A fitted model's guesses for known or invented materials (not simulated directly):

trigonal AuGe10MoTe8Se4 (No. 156) by ML-HSEsol → maximum local magnetic moment 2.26 μ_B
monoclinic CaZnGeO4 (No. 11) by ML-r2SCAN → estimated logarithmic volume derivative of the minimum direct bandgap -2.44 eV
tetragonal Ga3PdIr2 (No. 123) by ML-r2SCAN → color coordinate L* 74.6
LaS3 (P-421m) by ML-r2SCAN+rVV10 shifted to the HSE06 gap → refractive index at 589 nm 2.74